Machine-learning estimates, not calculations

crystal  space group  system  method  remark  result
bixbyite In2O3  Ia-3  Sc substituting for In and Hf substituting for In side by side  ML-estimated HSE06  -  binding energy when E_F lies at the conduction band's bottom 0.08 eV
zinc-blende GaP  F-43m  Ca_Ga-V_Ga complex  ML-estimated HSE06  -  binding energy (positive if they attract) (Ca_Ga(-1) + v_Ga(-2) → Ca_Ga–v_Ga(-3)) -0.13 eV
wurtzite BeO  -  Sc_Be-Te_O pair  ML-HSE06  -  binding energy (positive if they attract) (Sc_Be(+1) + Te_O(+3) → Sc_Be–Te_O(+4)) -0.48 eV
wurtzite AlN  P63mc  Zn_Al-N_i pair  surrogate HSE06  -  binding energy, neutral complex from neutral partners 2.41 eV
alpha-GaN  -  titanium replacing a gallium atom paired with a copper interstitial  estimated HSE06  -  binding energy (positive if they attract) (Ti_Ga(0) + Cu_i(+1) + e⁻ → Ti_Ga–Cu_i(0)) 0.9 eV
InGaZnO4  P2/m  Re_Zn-Cr_i pair, an ordered alloy  estimated HSE06  shallow levels aren't counted  thermodynamic charge transition level (+3/+2) from the valence band 1.98 eV
Sc2O3  Ia-3  lanthanum migration by the interstitial mechanism, bixbyite, charge +3  surrogate r2SCAN  -  rate-limiting migration barrier 2.33 eV
β-Si3N4  P63/m  Ag on Si's site next to interstitial Li  estimated HSE06  -  binding energy of the complex formed via Ag_Si(-1) + Li_i(+1) → Ag_Si–Li_i(0) 1.3 eV
rock-salt MgO  -  B on the Mg site paired with a Fe atom at an interstitial site  estimated HSE06  -  binding energy (positive if they attract) (B_Mg(+1) + Fe_i(+1) → B_Mg–Fe_i(+2)) 0.82 eV
4H-SiC  P63mc  Zn_Si-V_Si pair  estimated HSE06  shallow levels aren't counted  (-2/-3) level measured from the valence band maximum 2.17 eV
θ-Al2O3  -  Ge occupying one Al site immediately neighbouring Mg occupying one Al site  estimated HSE06  shallow levels aren't counted  location of ε(0/-2) above the valence band edge 5.67 eV
ZnS  -  W_Zn–V_Zn complex in the +2 charge state, zinc-blende  surrogate HSE06  -  long-range migration barrier 2.1 eV